Estimated by a model fitted to DFT

- Sb2S3 (100) [Pnma] with a SrTiN2 (001) [P4/nmm] overlayer: surrogate r2SCAN+rVV10 work of separation 0.61 J/m^2
- Y3Ge4 (001) [Cmcm] with an ErAs (100) [Fm-3m] overlayer: surrogate r2SCAN+rVV10 work of separation 1.29 J/m^2
- V-ended cubic perovskite-type SrVO3 (001)–Fe (110) interface: surrogate r2SCAN+rVV10 (remark: this method has passed no lab check, and failed one on pairs that react) work of separation 2.37 J/m^2
- Co2MnGa (110) [Fm-3m] with a TiSe (10-10) [P63/mmc] overlayer: surrogate r2SCAN+rVV10 work of separation 2.07 J/m^2